Estimated by a model fitted to DFT

LaCuO<sub>2</sub>(01-12) (R-3m)/Ca<sub>3</sub>WO<sub>6</sub>(10-1) (P2<sub>1</sub>/c); ML-estimated r²SCAN+rVV10; work of separation 1.44 J/m²
Li<sub>3</sub>PO<sub>4</sub>(101) (Pnma)/Sr<sub>3</sub>Sn<sub>2</sub>O<sub>7</sub>(100) (Cmcm); ML-estimated r²SCAN+rVV10; work of separation 0.96 J/m²
MgH<sub>2</sub>(100) (P4<sub>2</sub>/mnm)/SnS(100) (Pnma); ML-estimated r²SCAN+rVV10; work of separation 0.24 J/m²
RhSi(100) (P2<sub>1</sub>3)/MgCO<sub>3</sub>(10-14) (R-3c); ML-estimated r²SCAN+rVV10 (remark: this method failed a lab check: work of separation); work of separation 0.39 J/m²
FeSn(20-21) (P6/mmm)/CrB(111) (Cmcm); ML-estimated r²SCAN+rVV10; work of separation 3.04 J/m²
Ta<sub>2</sub>N(10-10) (P-31m)/Zr(10-10) (P6<sub>3</sub>/mmc); ML-estimated r²SCAN+rVV10; work of separation 4.67 J/m²
Ta<sub>2</sub>Si(211) (I4/mcm)/Ta<sub>2</sub>AlC(0001) (P6<sub>3</sub>/mmc); ML-estimated r²SCAN+rVV10; work of separation 5.24 J/m²
YSi<sub>2</sub>(001) (I4<sub>1</sub>/amd)/LaRhO<sub>3</sub>(001) (Pnma); ML-estimated r²SCAN+rVV10 (remark: this method failed a lab check: work of separation); work of separation 2.55 J/m²
MnAs(10-10) (P6<sub>3</sub>/mmc)/AlTi<sub>4</sub>N<sub>3</sub>(0001) (P6<sub>3</sub>/mmc); ML-estimated r²SCAN+rVV10; work of separation 3.12 J/m²
Fm-3m Ag(111) on Cmcm CaAg(111); ML-estimated r²SCAN+rVV10; work of separation 1.78 J/m²
ThN(100) (Fm-3m)/SrNbO<sub>3</sub>(010) (Pnma); ML-estimated r²SCAN+rVV10; work of separation 2.31 J/m²
CaCO<sub>3</sub>(10-14) (R-3c)/CaAgAs(10-10) (P-62m); ML-estimated r²SCAN+rVV10; work of separation 0.87 J/m²
YSb(100) (Fm-3m)/InI(001) (Cmcm); ML-estimated r²SCAN+rVV10 (remark: this method failed a lab check: work of separation); work of separation 0.43 J/m²
ZnTe(110) (F-43m)/CsH(110) (Fm-3m); ML-estimated r²SCAN+rVV10; work of separation 1.01 J/m²
Ti<sub>3</sub>Ge(110) (I-4)/Na<sub>2</sub>Te(111) (Fm-3m); ML-estimated r²SCAN+rVV10 (remark: this method failed a lab check: work of separation); work of separation 0.72 J/m²
NbIr<sub>3</sub>(100) (Pm-3m)/W(100) (Im-3m); ML-estimated r²SCAN+rVV10; work of separation 5.99 J/m²
NbB(010) (Cmcm)/AlN(11-20) (P6<sub>3</sub>mc); ML-estimated r²SCAN+rVV10 (remark: this method failed a lab check: work of separation); work of separation 2.67 J/m²
Pd(111) on top of Zr-terminated SrZrO<sub>3</sub>(010) (orthorhombic perovskite type); ML-estimated r²SCAN+rVV10 (remark: this method failed a lab check: a work of adhesion's change between two substrates); work of separation 1.44 J/m²
Lu<sub>2</sub>WO<sub>6</sub>(001) (P2/c)/CaCl<sub>2</sub>(010) (Pnnm); ML-estimated r²SCAN+rVV10; work of separation 1.17 J/m²
CuAu<sub>3</sub>(100) (Pm-3m)/GdSb(100) (Fm-3m); ML-estimated r²SCAN+rVV10; work of separation 1.94 J/m²
TlBiTe<sub>2</sub>(10-14) (R-3m)/CeO<sub>2</sub>(111) (Fm-3m); ML-estimated r²SCAN+rVV10; work of separation 0.5 J/m²
CuTe(001) (Pmmn)/Li<sub>2</sub>ZrF<sub>6</sub>(20-21) (P-31m); ML-estimated r²SCAN+rVV10 (remark: this method failed a lab check: work of separation); work of separation 0.14 J/m²
Zr<sub>9</sub>S<sub>2</sub>(001) (I4<sub>1</sub>/amd)/W(100) (Pm-3n); ML-estimated r²SCAN+rVV10; work of separation 4.91 J/m²
Bi(0001) (R-3m)/Au(110) (Fm-3m); ML-estimated r²SCAN+rVV10; work of separation 1.2 J/m²
Al(111) on top of TiSi-terminated Ti<sub>5</sub>Si<sub>3</sub>(10−11) (Mn5Si3 type); ML-estimated r²SCAN+rVV10 (remark: this method has passed no lab check, and failed one on pairs that react); work of separation 2.5 J/m²
Rh(111) on top of C(111) (diamond structure); ML-estimated r²SCAN+rVV10 (remark: this method failed its lab check); work of separation 2.71 J/m²
I4/mcm Ir3Si(001) on I41/a CaWO4(001); ML-estimated r²SCAN+rVV10 (remark: this method failed a lab check: work of separation); work of separation 1.11 J/m²
Pm-3m Ni3Si(110) on I4/mmm WSi2(001); ML-estimated r²SCAN+rVV10; work of separation 4.87 J/m²
SrS<sub>2</sub>(112) (I4/mcm)/Cu<sub>2</sub>CdSnTe<sub>4</sub>(001) (I-42m); ML-estimated r²SCAN+rVV10; work of separation 0.57 J/m²
Mo<sub>3</sub>B<sub>2</sub>(201) (P4/mbm)/Ir<sub>4</sub>Si<sub>5</sub>(001) (P2<sub>1</sub>/m); ML-estimated r²SCAN+rVV10; work of separation 3.62 J/m²
Li(110) (Im-3m)/Ta<sub>3</sub>Al<sub>2</sub>C(110) (P4<sub>1</sub>32); ML-estimated r²SCAN+rVV10; work of separation 2.34 J/m²
Fd-3m MgIn2S4(100) on Pm-3m TlBr(100); ML-estimated r²SCAN+rVV10; work of separation 0.36 J/m²